Compound  Functional  Remark  ΦBn [eV]
HfNi2Si2 on top of gallium antimonide (110)  ML-r²SCAN with HSE06 band edges  this method failed a lab check  0.33
ZrGa2 on top of N-terminated diamond(110)  ML-r²SCAN with HSE06 band edges  this method failed a lab check  2.70
MoIr3 on AlGaN2(000-1)  ML-r²SCAN with HSE06 band edges  this method failed a lab check  2.08
Ni5Ga3 on top of silicon(111)  ML-r²SCAN with HSE06 band edges  this method failed a lab check  0.55
ZrPt3 on top of aluminum nitride (0001)  ML-r²SCAN with HSE06 band edges  this method failed a lab check  3.12
scandium monogermanide on top of InGaAs2(001)  ML-r²SCAN with HSE06 band edges  this method failed a lab check  -0.28
Pt3Si on top of gallium phosphide (110)  ML-r²SCAN with HSE06 band edges  this method failed a lab check  1.31
scandium monoselenide on top of AlGaN2(000-1)  ML-r²SCAN with HSE06 band edges  this method failed a lab check  1.40
Ti2Pd3 on top of gallium arsenide (100)  ML-r²SCAN with HSE06 band edges  this method failed a lab check  0.60
LaTe on AlGaN2(0001)  ML-r²SCAN with HSE06 band edges  this method failed a lab check  0.47
YNi on top of zinc selenide (001)  ML-r²SCAN with HSE06 band edges  this method failed a lab check  0.53
Y5Ge3 on top of InGaP2(001)  ML-r²SCAN with HSE06 band edges  this method failed a lab check  0.56